## Sc2S3 (001) (Fddd) covered by Xe (111) (Fm-3m)
ML-r2SCAN+rVV10 with HSE06 band edges results
VBO (Xe − Sc2S3): -2.5 eV

## strontium cyanamide (R-3m), native nitrogen interstitial
ML-HSE results
remark: further charges may be stable
(0/-1) thermodynamic transition level above the valence band edge: 2.2 eV

## (100)-oriented LaFe2 surface (Fd-3m)
ML-r²SCAN results
work function Φ: 2.8 eV

## P63mc InN(10-10) on P42/mnm ZnF2(101)
ML-r2SCAN+rVV10 with HSE06 band edges results
VBO (InN − ZnF2): 3.1 eV

## Ag3ZrCl7 (Cm), oxygen at the chlorine position
ML-r2SCAN with HSE06 band edges results
remark: further charges may be stable
(+1/0) thermodynamic transition level above the valence band edge: 0.5 eV

## Sn0.25Ge0.75/Hg0.3125Zn0.6875S0.9375Se0.0625 on Ge(110)
ML-HSE06+SOC results
remark: this method failed a lab check
VBO (Sn0.25Ge0.75 − Hg0.3125Zn0.6875S0.9375Se0.0625): 1.8 eV

## CuGa2AsS2 (I-4m2), C on S's site
ML-r2SCAN with HSE06 band edges results
remark: further charges may be stable
(0/-1) thermodynamic transition level above the valence band edge: 0.5 eV

## amorphous tantalum yttrium oxide (Ta0.7Y0.3O2.2)
ML-r2SCAN+rVV10 results
remark: a learned potential made the glass
E_form: -3.3 eV per atom